Au3Al on SiO2; ML-r²SCAN (remark: a learned potential made the glass; this method failed a lab check); effective workfunction Φ_eff: 4.40 eV
Ta3Al on SiO2; ML-r²SCAN (remark: a learned potential made the glass; this method failed a lab check); effective workfunction Φ_eff: 4.01 eV
Os3Mg on amorphous HfO2; ML-r²SCAN (remark: a learned potential made the glass; this method failed a lab check); effective workfunction Φ_eff: 3.59 eV
crystalline BaZrCr2 on amorphous HfO2; ML-r²SCAN (remark: a learned potential made the glass; this method failed a lab check); effective workfunction Φ_eff: 3.33 eV
Ru3Nb on HfO2; ML-r²SCAN (remark: a learned potential made the glass; this method failed a lab check); effective workfunction Φ_eff: 4.17 eV
Cu3Ti on SiO2; ML-r²SCAN (remark: a learned potential made the glass; this method failed a lab check); effective workfunction Φ_eff: 4.04 eV
crystalline HfTiC2 on HfO2, interfacial oxygen 2 nm⁻²; ML-r²SCAN (remark: a learned potential made the glass; this method failed a lab check); effective workfunction Φ_eff: 3.82 eV
crystalline TaWN2 on ZrO2, interfacial oxygen 4.5 nm⁻²; ML-r²SCAN (remark: a learned potential made the glass; this method failed a lab check); effective workfunction Φ_eff: 4.44 eV
PtNb on ZrO2; ML-r²SCAN (remark: a learned potential made the glass; this method failed a lab check); effective workfunction Φ_eff: 4.16 eV
Pt3Co on SiO2; ML-r²SCAN (remark: a learned potential made the glass; this method failed a lab check); effective workfunction Φ_eff: 5.04 eV
crystalline Zr3PtC4 on ZrO2; ML-r²SCAN (remark: a learned potential made the glass; this method failed a lab check); effective workfunction Φ_eff: 4.18 eV
BaBi on Al2O3; ML-r²SCAN (remark: a learned potential made the glass; this method failed a lab check); effective workfunction Φ_eff: 3.39 eV
Rh3Sn on amorphous SiO2; ML-r²SCAN (remark: a learned potential made the glass; this method failed a lab check); effective workfunction Φ_eff: 4.49 eV
Al3Tl on Al2O3; ML-r²SCAN (remark: a learned potential made the glass; this method failed a lab check); effective workfunction Φ_eff: 3.62 eV
crystalline Zr3La on Al2O3; ML-r²SCAN (remark: a learned potential made the glass; this method failed a lab check); effective workfunction Φ_eff: 3.45 eV
crystalline V3Pt on amorphous Al2O3; ML-r²SCAN (remark: a learned potential made the glass; this method failed a lab check); effective workfunction Φ_eff: 4.22 eV
crystalline RuC on amorphous ZrO2; ML-r²SCAN (remark: a learned potential made the glass; this method failed a lab check); effective workfunction Φ_eff: 4.27 eV
Nb3Ta on HfO2; ML-r²SCAN (remark: a learned potential made the glass; this method failed a lab check); effective workfunction Φ_eff: 3.74 eV
crystalline HfWC2 on ZrO2, interfacial oxygen 4.5 nm⁻²; ML-r²SCAN (remark: a learned potential made the glass; this method failed a lab check); effective workfunction Φ_eff: 3.74 eV
RuY on HfO2; ML-r²SCAN (remark: a learned potential made the glass; this method failed a lab check); effective workfunction Φ_eff: 3.35 eV
CdZr on amorphous ZrO2 with 7 O/nm² between them; ML-r²SCAN (remark: a learned potential made the glass; this method failed a lab check); effective workfunction Φ_eff: 3.75 eV
Pt3Ni on HfO2, interfacial oxygen 4.5 nm⁻²; ML-r²SCAN (remark: a learned potential made the glass; this method failed a lab check); effective workfunction Φ_eff: 5.82 eV
crystalline Hf3TaN4 on Al2O3, interfacial oxygen 4.5 nm⁻²; ML-r²SCAN (remark: a learned potential made the glass; this method failed a lab check); effective workfunction Φ_eff: 4.22 eV
Pt3Tl on Al2O3; ML-r²SCAN (remark: a learned potential made the glass; this method failed a lab check); effective workfunction Φ_eff: 4.70 eV
crystalline TaWN2 on amorphous HfSiO4 with 2 O/nm² between them; ML-r²SCAN (remark: a learned potential made the glass; this method failed a lab check); effective workfunction Φ_eff: 5.47 eV
crystalline Hf3TaN4 on Al2O3; ML-r²SCAN (remark: a learned potential made the glass; this method failed a lab check); effective workfunction Φ_eff: 4.93 eV
crystalline TaW on amorphous ZrO2 with 7 O/nm² between them; ML-r²SCAN (remark: a learned potential made the glass; this method failed a lab check); effective workfunction Φ_eff: 4.05 eV
CoNb on amorphous HfO2; ML-r²SCAN (remark: a learned potential made the glass; this method failed a lab check); effective workfunction Φ_eff: 3.82 eV
largely disordered RuTl on HfO2, interfacial oxygen 2 nm⁻²; ML-r²SCAN (remark: a learned potential made the glass; this method failed a lab check); effective workfunction Φ_eff: 4.68 eV
AgPb on amorphous ZrO2; ML-r²SCAN (remark: a learned potential made the glass; this method failed a lab check); effective workfunction Φ_eff: 4.08 eV
La3Ag on HfO2; ML-r²SCAN (remark: a learned potential made the glass; this method failed a lab check); effective workfunction Φ_eff: 3.29 eV
Mo on ZrO2, interfacial oxygen 7 nm⁻²; ML-r²SCAN (remark: a learned potential made the glass; this method failed a lab check); effective workfunction Φ_eff: 4.42 eV